ML-DFT-r2SCAN gives V(Au)^0 in Au1 Cu3 Sc2 (space group P4mm, tetragonal) (Au-rich) an unrelaxed formation energy E_f of 2.24 eV.
ML-DFT-r2SCAN gives a neutral Al vacancy in AlSiP3 (space group Pnma) (Al-rich) an unrelaxed formation energy E_f of 4.27 eV.
ML-DFT-r2SCAN gives V(C)^0 in C3 Co2 Ge9 Mo9 (space group I4/mcm, tetragonal) (C-rich) an unrelaxed formation energy E_f of 0.57 eV.
ML-DFT-r2SCAN predicts that V(Ba)^0 in Ba1 Ge1 Ni1 Sn2 (space group I4mm, tetragonal) (Ba-rich) has an unrelaxed formation energy E_f of 3.65 eV.
ML-DFT-r2SCAN predicts that a neutral O vacancy in TiO (space group Fm-3m) (O-rich) has an unrelaxed formation energy E_f of 5.7 eV.
ML-DFT-r2SCAN gives a neutral O vacancy in Mo3O4 (space group P-1) (O-rich) an unrelaxed formation energy E_f of 4.89 eV.
ML-DFT-r2SCAN predicts that V(Si)^0 in Mo6 Si3 Ta5 Te9 (space group P4/mmm, tetragonal) (Si-rich) has an unrelaxed formation energy E_f of 2.74 eV.
ML-DFT-r2SCAN predicts that V(O)^0 in barium molybdate (BaMoO4) (space group I41/a, tetragonal) (O-rich) has an unrelaxed formation energy E_f of 5.5 eV.
ML-DFT-r2SCAN predicts that a neutral V vacancy in LiV3O8 (space group C2/c) (V-rich) has an unrelaxed formation energy E_f of 16.9 eV.
ML-DFT-r2SCAN gives a neutral F vacancy in Ba2Ti2Sb2OF2 (space group I4/mmm) (F-rich) an unrelaxed formation energy E_f of 6.5 eV.
ML-DFT-r2SCAN predicts that V(Al)^0 in Al8 W3 (space group C2/m, monoclinic) (Al-rich) has an unrelaxed formation energy E_f of 3.01 eV.
ML-DFT-r2SCAN predicts that V(F)^0 in Ag1 Eu1 F1 S1 (space group P4/nmm, tetragonal) (F-rich) has an unrelaxed formation energy E_f of 6.7 eV.
ML-DFT-r2SCAN predicts that V(Sb)^0 in Ce3 Pd6 Sb5 (space group Pmmn, orthorhombic) (Sb-rich) has an unrelaxed formation energy E_f of 2.44 eV.
ML-DFT-r2SCAN gives V(O)^0 in Lu1 O11 Sr2 Ta3 (space group Immm, orthorhombic) (O-rich) an unrelaxed formation energy E_f of 6.6 eV.
ML-DFT-r2SCAN gives V(Ge)^0 in Fe5 Ge1 (space group P-3m1, trigonal) (Ge-rich) an unrelaxed formation energy E_f of 2.77 eV.
ML-DFT-r2SCAN gives V(Y)^0 in Al2 O9 Rh1 Y3 (space group P-3m1, trigonal) (Y-rich) an unrelaxed formation energy E_f of 11.8 eV.